Machine-learning estimates, not calculations

## orthorhombic KNbO3(010)/cubic SiGe(110)
estimated r²SCAN+rVV10 results
W_sep: 1.56 J/m²